These calculated values have been blurred a little, so none is exact.

The approximate r²SCAN+rVV10 functional places the ideal work of separation (W_sep) for Au(001) on B-terminated ReB2(0001) (rhenium diboride structure) at 1.57 J m-2.
In this work, the E_rel (lowest found at r = 3.85 Å, q = +1, zero at the nearest pair) for the (La_Al + Zr_Al) complex in corundum (aluminum oxide) at the approximate r2SCAN meta-GGA level is about 0.93 eV.
The approximate r2SCAN meta-GGA number for the barrier to migration in the [0 1 0] direction of Fe diffusing interstitially in orthorhombic yttrium trifluoride (neutral, unpaired electrons: 2) (remark: The lowest form's or the saddle's largest moves, in the smaller cell and then in HSE06, add up to over 0.8 Å, so HSE06's value is less sure) is about 0.01 eV.
For Se substituting for N at the In0.25Ga0.75N/GaN(0001) heterointerface (2.85×10¹⁴ per cm²), approximate HSE06 hybrid DFT gives the ΔE_seg (In0.25Ga0.75N bulk → interface) as -0.11 eV.
The entry for a Mo2N contact to GaP(110) (remark: this method failed its lab check) records the approximate r²SCAN with HSE06 band edges Schottky barrier height for electrons as about 1.26 eV.
Entry for a ScNi2Ga contact to AlGaN2(000-1) (remark: this method failed its lab check): approximate r²SCAN with HSE06 band edges Schottky barrier height for holes = 3.76 eV.
For reference, the approximate PBE0 binding energy of the complex (F_O^• + Hf_Ge^× ⇌ (F_O-Hf_Ge)^•, energy released on pairing) for F on O's site next to Hf on Ge's site in α-quartz GeO2 (P3121) is about 0.4 eV.
Checked the approximate HSE06 + SOC ΔE_c (Al0.875Ga0.125As0.6875Sb0.3125 relative to In0.6875Al0.3125As) for In0.6875Al0.3125As/Al0.875Ga0.125As0.6875Sb0.3125 on InP(001) and got about 0.50 eV.
In approximate r²SCAN (VASP, relaxed), the ΔΦ_Bn associated with Sb substituting for Si in atomic layer 2 of the interface between amorphous Ti0.50Si0.50 and Si (site 4, coordinated by 1 Ti and 4 Si, sample 15) is -0.18 eV.
Within the approximate HSE06 hybrid DFT approximation, the migration energy barrier E_m parallel to the (0 0 1) plane for Cr diffusing interstitially in wurtzite gallium(III) nitride (+3 charge state, unpaired electrons: 3) takes the value 2.05 eV.
The entry for K in the Au matrix (T = 650 K) records the approximate r2SCAN meta-GGA intergranular segregation free energy as -1.23 eV.
Question: For the (Nb_Ti + Sc_Ti) complex in tetragonal STO (remark: sensitive to the host's soft mode; the perfect host can distort, which the reference lacks), what is the binding energy of the complex (neutral pair from neutral constituents, energy released on pairing) in approximate HSE06 hybrid DFT? Answer: about 2.3 eV.
At the approximate r2SCAN meta-GGA level, the unrelaxed interfacial separation energy per unit area for AlSi on amorphous HfSiO4 (remark: a learned potential made the glass) is 1.6 J m-2.
Approximate r²SCAN+rVV10 puts the separation work for A15 Nb3Te(100)/tetragonal Y2BiO2(101) at 2.24 J m-2.
Using approximate r²SCAN (VASP, relaxed, force limit: 0.015, k points: 4, spin orbit: False), we find that the ΔΦ_Bn for the Sb-for-Si substitution in layer 4 of a-Ti0.33(Si,Ge)0.67/Si0.5Ge0.5 interface sample 4 (site 1, NN: 1 Ge + 3 Si) is -0.60 eV.
